| compound | symmetry | case | method | remark | result |
|---|---|---|---|---|---|
| Mn4 O15 P3 Ti1 | P-6m2, #187 | - | ML-DFT-r2SCAN | - | K<sub>0</sub> 135 GPa |
| Y4GeAsS2 | P2/m | - | ML-rev-vdW-DF2 | - | formation enthalpy -1.78 eV per atom |
| amorphous Mg39Hf37Zr24 oxide | - | - | ML-r2SCAN with HSE06's shift | a learned potential made the glass; this method failed a lab check | estimated Tauc gap 5.44 eV |
| Ag1 Rb2 Se4 Ta1 | Fddd, #70 | - | ML-r2SCAN+rVV10 | without LO-TO splitting | highest Γ-point phonon frequency 289 cm⁻¹ |
| Au1 Y1 Yb11 (011) | C2/m, #12 | - | ML-DFT-r2SCAN | - | vacuum work function 2.89 eV |
| Ho6WO12 | R-3 | - | ML-r2SCANh | - | optical dielectric constant 4.05 |
| Ba2 Mo1 O6 Y1 | P-1, #2 | - | ML-DFT-HSE06 | - | optical dielectric constant 4.64 |
| Pd1 Sr1 | P6<sub>3</sub>/mmc, #194 | palladium vacancy hopping, path: the easiest | ML-r2SCAN on a learned potential's paths | - | activation barrier for hopping 1.08 eV |
| β-Ga2O3/β-Al1.25Ga0.75O3 on β-Sc2O3(001) | - | - | an ML model of a dielectric-dependent hybrid + SOC | this method failed a lab check | valence band offset E<sub>v</sub>(β-Ga<sub>2</sub>O<sub>3</sub>) − E<sub>v</sub>(β-Al<sub>1.25</sub>Ga<sub>0.75</sub>O<sub>3</sub>) 0.17 eV |
| amorphous Y84Hf16 oxide | - | - | ML-DFT-r2SCAN | a learned potential made the glass | ε(0) 18.8 |
| Cr1 Ru3 S6 (10-10) | P-31c, #163 | - | ML-DFT-r2SCAN | - | vacuum work function 5.00 eV |
| Ni2Sc2O7 | Fd-3m | Te on O's site | ML-r2SCAN with HSE06 band edges | further charges may be stable | donor level (+/0) above E<sub>v</sub> 1.72 eV |
| Cu1 Mg5 Si6 | Immm, #71 | - | ML-DFT-r2SCAN | - | ω<sub>p</sub> 6.59 eV |
| ordered Cs<sub>0.5</sub>Rb<sub>0.5</sub>Li<sub>2</sub>Sb | Pmm2, #25 | at 300 K | ML-r2SCAN+rVV10 | - | lattice thermal conductivity κ<sub>pure</sub> of isotopically pure material 1.36 W m-1 K-1 |
| In(101) on top of SnO<sub>2</sub>(100) | - | - | ML-r2SCAN+rVV10 | this method failed a lab check | interface separation energy 0.90 J m-2 |
| In1 O4 Sb1 | P2<sub>1</sub>/c, #14 | substitutional tellurium on the antimony site | ML-DFT-HSE06 | further charges may be stable | donor level (+/0) above E<sub>v</sub> 2.71 eV |
| P6<sub>3</sub>/mmc MnTe(0001) deposited on P6<sub>3</sub>/mmc InSe(0001) | - | - | ML-r2SCAN+rVV10 with HSE06 band edges | - | valence band offset E<sub>v</sub>(MnTe) − E<sub>v</sub>(InSe) 0.02 eV |
| Ga2 Li7 S17 Sb7 (010) | Pc, #7 | - | ML-DFT-r2SCAN | - | surface energy γ 0.30 J m-2 |
| R-3m PdCoO<sub>2</sub>(0001) grown on R3c BiAlO<sub>3</sub>(11-20) | - | - | ML-r2SCAN+rVV10 | this method failed a lab check | work of separation per unit area 2.86 J m-2 |
| Pd3P on 6H-SiC(000-1) | - | - | ML-r2SCAN with HSE06 band edges | this method failed a lab check | electron barrier height 0.87 eV |
| Ag1 Fr2 Pa1 S4 | P2/m, #10 | - | ML-r2SCAN+rVV10 | - | CBM effective mass 5.7 m_0 |
| C2/c MgGeO3(010) on P63/mmc InSe(0001) | - | - | ML-r2SCAN+rVV10 with HSE06 band edges | - | valence band offset E<sub>v</sub>(MgGeO<sub>3</sub>) − E<sub>v</sub>(InSe) -2.20 eV |
| CsBr4 | P21/c | (10-1) surface | ML-r2SCAN+rVV10 | - | surface energy γ 0.17 J m-2 |
| Ni13 Tc3 | Amm2, #38 | - | ML-DFT-r2SCAN | - | estimated energy band gap 0.00 eV |